Estimated by a model fitted to DFT

compound & functional & remark & interfacial work of separation [J m⁻²] \\
\hline
CoPt (100) [P4/mmm] on GaAs (110) [F-43m] & estimated r2SCAN+rVV10 & this method failed a lab check: work of separation & 2.26 \\
Nb3Se4 (10-10) [P63/m] on Nb (110) [Im-3m] & estimated r2SCAN+rVV10 & - & 2.04 \\